Surrogate-model predictions

Calculations on an As dopant on a N site next to a vanadium interstitial defect in gallium mononitride with ML-HSE06 hybrid DFT yield a complex binding energy for neutral pair from neutral constituents (positive if bound) of 0.45 eV.
With ML-estimated HSE06 hybrid DFT, we obtain for an As dopant on a Hf site next to an O vacancy (AsHf–VO) in monoclinic hafnium(IV) oxide (remark: shallow levels aren't counted) an E(−2/−3) - E_VBM of 4.79 eV.
With ML-estimated HSE06 hybrid DFT, we obtain for a Ga dopant on a Ge site next to a P dopant on a Si site (GaGe–PSi) in zinc-blende SiGe (#216) (ordered alloy structure) a complex binding energy for neutral pair from neutral constituents (positive if bound) of 1.73 eV.
With ML-predicted HSE06 hybrid DFT, we obtain for migration of the Sr_{Y}–V_{Y} pair in yttrium oxide fluoride (#166) (rhombohedral, q = -4) a migration barrier of 2.89 eV.
Calculations on migration of the Ta_{B}–V_{B} pair in boron monoarsenide (#216) (zinc-blende, q = +2) with ML-r2SCAN meta-GGA yield a migration barrier of 3.9 eV.
With ML-estimated HSE06 hybrid DFT, we obtain for a W dopant on an Al site next to an Al vacancy (WAl–VAl) in sapphire (aluminum(III) oxide) a complex binding energy for W_{Al} (q = +3) + V_{Al} (q = -1) ⇌ (W_{Al}–V_{Al}) (q = +2) (positive if bound) of 2.26 eV.
With ML-HSE06 hybrid DFT, we obtain for a Cl dopant on an O site next to an In dopant on a Ti site (ClO–InTi) in tetragonal strontium titanium trioxide (#140) a complex binding energy for Cl_{O} (q = +1) + In_{Ti} (q = -1) + h⁺ ⇌ (Cl_{O}–In_{Ti}) (q = +1) (positive if bound) of 0.18 eV.
With surrogate HSE06 hybrid DFT, we obtain for a Be dopant on a Zn site next to a Cr interstitial defect (Be_{Zn}–Cr_{i}) in indium gallium zinc oxide (#10) (ordered alloy structure) a complex binding energy for Fermi level at the valence band maximum (positive if bound) of 0.3 eV.
Calculations on Mg on Al's site next to Na on Al's site in wurtzite AlN (P63mc) with ML-estimated HSE06 hybrid DFT (remark: shallow levels aren't counted) yield an E_CBM - E(0/−1) of 4.6 eV.
With ML-predicted HSE06 hybrid DFT, we obtain for a Be dopant on an Y site next to a P dopant on an Y site (BeY–PY) in bixbyite yttrium sesquioxide a complex binding energy for Be_{Y} (q = -1) + P_{Y} (q = 0) ⇌ (Be_{Y}–P_{Y}) (q = -1) (positive if bound) of 0.84 eV.
Calculations on Cl on O's site next to Na on Ge's site in alpha-quartz GeO2 (P3121) with ML-HSE06 hybrid DFT (remark: shallow levels aren't counted) yield an E(+2/+1) - E_VBM of 0.68 eV.
With surrogate HSE06 hybrid DFT, we obtain for a Ca dopant on a Mo site next to a N dopant on a S site (CaMo–NS) in molybdenite (moly disulfide) (#194) (remark: shallow levels aren't counted) an E(0/−1) - E_VBM of 0.25 eV.
Calculations on C on Te's site next to a vacancy of Cd in zinc-blende CdTe (F-43m) with ML-predicted HSE06 hybrid DFT yield a complex binding energy for Fermi level at the valence band maximum (positive if bound) of 1.23 eV.
With estimated r2SCAN meta-GGA, we obtain for migration of the H_{Si}–V_{Si} pair in carborundum (#186) (4H, q = +1) a migration barrier of 3.57 eV.
With estimated HSE06 hybrid DFT, we obtain for an I dopant on an O site next to a Si vacancy (IO–VSi) in alpha-quartz silicon(IV) oxide a complex binding energy for Fermi level at the valence band maximum (positive if bound) of 8.93 eV.
With ML-predicted r2SCAN meta-GGA, we obtain for migration of the Au_{C}–V_{C} pair in carbon (#227) (diamond-cubic, q = -1) a migration barrier of 9.72 eV.